NiPd4Al5 [P4/mmm] was studied in ML-r2SCAN, where its ρλ along the worst axis equals 10 ×10⁻¹⁶ Ω m².
A neutral vacant O site (Va_O) in Mo1 Ni1 O4 [P2/c] (under oxygen-rich conditions) was studied in ML-r2SCAN, where its E_f (unrelaxed) equals 4.7 eV.